Surrogate-model predictions

[estimated HSE06] monoclinic Ga2O3, Na_Ga-F_i complex: neutral-state association energy = 1.45 eV
[ML-HSE06] α-quartz SiO2, Li in place of one Si atom next to interstitial H (remark: shallow levels aren't counted): transition level above valence band (0/-1) = 2.58 eV
[ML-predicted r2SCAN] GaAs [F-43m], migration of interstitial oxygen, zinc-blende, charge 0: energy barrier for diffusion (excluding formation) = 1.96 eV
[ML-HSE06] monoclinic HfO2, 1NN complex of an extra Fe atom between lattice sites with the Fe_i defect (remark: shallow levels aren't counted): transition level above valence band (+4/+3) = 1.99 eV
[surrogate HSE06] silicon, Se on the Si sublattice in the first coordination shell of a single Mn interstitial (remark: shallow levels aren't counted): transition level above valence band (+1/0) = 1.05 eV
[ML-HSE06] alpha-Al2O3 [R-3c], Si at an Al site paired with interstitial Li (remark: shallow levels aren't counted): +2/0 thermodynamic level (from VBM) = 6.12 eV
[surrogate HSE06] hexagonal La2O3 [P-3m1], complex of a vacancy on the O site and interstitial Cu: binding energy (positive if they attract) (Fermi level at mid-gap) = 0.13 eV
[ML-HSE06] C [Fd-3m], nearest-neighbour configuration of In on the C sublattice and the Si-on-C substitution (remark: shallow levels aren't counted): transition level above valence band (+1/0) = 2.24 eV
[ML-predicted HSE06] alpha-GaN, O on N's site next to interstitial Cl: binding energy (positive if they attract) (O_N(+1) + Cl_i(-1) → O_N–Cl_i(0)) = 1.3 eV
[ML-predicted r2SCAN] BN [F-43m], Cl_N bound to a nearest-neighbour N vacancy in the +3 charge state, zinc-blende: migration enthalpy = 7 eV
[ML-estimated r2SCAN] InP [F-43m], vacancy-mediated Mn diffusion, zinc-blende, on In's site, paired with a vacancy of In, charge +1: migration barrier = 2.08 eV
[estimated HSE06] monoclinic ZrO2, one Re atom in place of a host Zr atom directly beside Y at a site normally held by Zr: E_B (neutral) = 3.52 eV